Estimates, from a fitted model

For each compound: ML-estimated out-of-plane lattice constant [Å]; ML-estimated Young's modulus [gigapascals]; ML-estimated room-temperature thermal conductivity [W/m·K]; ML-estimated atomic volume [Å^3]
trigonal Nb$_2$Mg$_2$Ba$_2$O$_9$ (P3c1, No. 158): 9.30, 174, 2.1, 13.17
Ce3Ta2C6 (I4/mmm): 9.95, 193, 8, 14.86
hexagonal Zr$_2$SiC (P6$_3$/mmc, No. 194): 13.60, 257, 29, 15.71
DyPt0.09Hg2.91 (P6_3/mmc): 5.81, 59, 16, 22.5
tetragonal LiSi$_2$TlEu$_2$ (P4/nmm, No. 129): 8.23, 67, 1.8, 24.2
tetragonal Ga$_2$MgYb$_2$ (P4/mbm, No. 127): 4.953, 71, 18, 23.7
tetragonal ScGe$_{12}$ (I4/mmm, No. 139): 8.33, 110, 19, 19.34
tetragonal Mg$_4$KAs$_3$O$_{12}$ (I$\bar{4}$2d, No. 122): 11.17, 123, 3.2, 12.41
trigonal Ag$_3$FeKC$_6$N$_6$ (P312, No. 149): 7.84, 25.2, 1.2, 18.77
tetragonal Rb$_{1.9}$Fe$_{1.66}$Si$_{6.1}$O$_{16}$ (I4/m, No. 87): 10.26, 70, 2.5, 14.88
hexagonal Ru$_{0.7}$Rh$_{0.3}$ (P6$_3$/mmc, No. 194): 6.85, 415, 90, 13.57
Cs2Hf3OF12 (R-3m): 20.22, 62, 1.3, 15.47
trigonal CrKTe$_2$ (P$\bar{3}$m1, No. 164): 17.46, 52, 1.9, 28.8
hexagonal SbCICl$_4$O (P6$_3$/m, No. 176): 8.39, 11.7, 0.67, 28.6
Mn0.86Nb0.14Fe2 (P63/mmc): 6.22, 225, 12, 12.24
hexagonal Zr$_2$SAl (P6$_3$/mmc, No. 194): 13.40, 170, 22, 18.97
hexagonal Sc$_{0.2}$Ti$_{0.8}$B$_2$ (P6/mmm, No. 191): 4.258, 544, 80, 8.83
tetragonal YNi$_{0.78}$Bi$_{2.0592}$Dy$_{0.0208}$ (P4/nmm, No. 129): 10.02, 76, 13, 24.6
tetragonal SbPtP$_3$ (I4mm, No. 107): 9.25, 163, 11, 18.83
NaFeP (P4/nmm): 6.62, 92, 8, 16.57
Eu0.96Ba0.04Cd2As2 (P-3m1): 8.20, 74, 2.5, 25.4
Er0.72Gd0.28VO4 (I41/amd): 6.32, 132, 6.6, 13.39
trigonal Bi$_4$SnS$_7$ (P$\bar{3}$m1, No. 164): 18.26, 54, 0.8, 25.3
Li2OsBr6 (P-31m): 8.69, 20.0, 1.0, 25.7
KGa2MnSe4 (I-42d): 11.39, 34.3, 1.5, 26.9
tetragonal GeMoP (P4/nmm, No. 129): 6.77, 278, 13, 15.12
rhombohedral Y$_4$Ga$_3$HoO$_{12}$ (R32, No. 155): 12.00, 185, 4.2, 13.32
hexagonal Ho$_3$Mg$_{0.5}$SiSe$_{0.8}$S$_{6.2}$ (P6$_3$, No. 173): 5.92, 89, 0.9, 20.8
hexagonal potassium hexafluorostannate (K$_2$SnF$_6$) (P6$_3$mc, No. 186): 4.994, 33.7, 2.5, 15.33
hexagonal Ni$_3$Y$_7$ (P6$_3$mc, No. 186): 6.94, 48.5, 1.3, 25.3
rhombohedral TmNaSe$_2$ (R$\bar{3}$m, No. 166): 21.32, 67, 2.9, 24.9
SrFAg0.6Bi1.4S3 (P4/nmm): 16.53, 63, 0.69, 22.6